Values estimated by a neural network for possibly hypothetical materials (not first-principles results).

Within ML-r²SCAN+rVV10 with HSE06 band edges, R-3m Bi2Te2Se(0001) on P42/mnm TiO2(101) is found to have a valence band discontinuity ΔE_v (positive if higher in Bi2Te2Se) of 2.04 eV.